These calculated values have been blurred a little, so none is exact

approximate r2SCAN run on bixbyite In2O3, Mn interstitial [+2], unpaired electrons: 5 finished: kinetic barrier to long-range diffusion (in all three dimensions) = 0.78 eV
approximate r2SCAN run on Ag (Fm-3m), Cu migration by the vacancy mechanism, fcc, on Ag's site, paired with a vacancy of Ag finished: long-range migration barrier (in all three dimensions) = 0.35 eV